Approximate values: calculated results with some random noise added.

The approximate r²SCAN metastable transition level above valence band (0/-1) for a F–P defect pair (F_O–P_Si) in sinoite (Si2N2O) is 4.94 eV.
For the metastable transition level above valence band (+2/+1) for N on O's site next to Ti on Zr's site in monoclinic ZrO2 (P21/c), the approximate r²SCAN value is about 1.2 eV.
Approximate r²SCAN | a C–Ga defect pair (C_N–Ga_Al) in wurtzite AlN (P6_3mc, #186) (remark: C_N–Ga_Al(+5) may not be converged) | metastable transition level above valence band (+5/+4) | about -0.4 eV
The approximate r²SCAN prediction for the metastable transition level above valence band (+2/+1) of Al on Y's site next to N on O's site in cubic Y2O3 (Ia-3) is 2.65 eV.
If you need the metastable transition level above valence band (-2/-3) for an As–C defect pair (As_Si–C_O) in alpha-quartz SiO2 (P3_221, #154) (remark: As_Si–C_O(-3) has rearranged away from the named sites; the host may rearrange around As_Si–C_O(-3); As_Si–C_O(-3) may not be converged; As_Si–C_O can rearrange into a lower defect), approximate HSE gives 6.5 eV.
Here the metastable transition level above valence band (-1/-2) for a S–vacancy defect pair (S_O–V_O) in monoclinic HfO2 (remark: a level of S_O–v_O may be missing) is given by approximate r²SCAN as about 4.57 eV.
The value we adopt for the approximate HSE metastable transition level above valence band (+5/+4) of N on O's site next to interstitial H in InGaZnO4 (P2/m, an ordered alloy) (remark: N_O–H_i(+5) may not be converged) is about 0.9 eV.
The entry for a Mg–Mg defect pair (Mg_Ti–Mg_Ti) in anatase TiO2 (I4_1/amd, #141) records the approximate HSE metastable transition level above valence band (-2/-3) as about 2.3 eV.
Approximate r²SCAN | a N–Zn defect pair (N_O–Zn_Sn) in rutile SnO2 | metastable transition level above valence band (-1/-2) | about 1.8 eV
This section concerns a vacancy of O next to a vacancy of O in β-Ga2O3 (C2/m) (remark: v_O–v_O(+4) has rearranged away from the named sites), whose metastable transition level above valence band (+4/+3) in approximate HSE is 2.9 eV.
Next is C on O's site next to C on O's site in monoclinic HfO2 (P21/c) (remark: C_O–C_O(+4) has rearranged away from the named sites; a level of C_O–C_O may be missing), where approximate r²SCAN puts the metastable transition level above valence band (+4/+3) at 2.06 eV.
Our approximate HSE estimate of the metastable transition level above valence band (-1/-2) for Al on Si's site next to interstitial H in HfSiO4 (I41/amd) is 4.1 eV.
We report the approximate HSE metastable transition level above valence band (+1/0) for an O-site vacancy in α-quartz SiO2 (P3_221, #154) as 2.1 eV.
According to approximate r²SCAN, the metastable transition level above valence band (+1/0) for P on Si's site in alpha-quartz SiO2 (P3221) equals about 5.49 eV.
Based on approximate HSE, the metastable transition level above valence band (0/-1) for a Zr–H defect pair (Zr_Si–H_i) in low quartz (SiO2) is estimated at 4.21 eV.
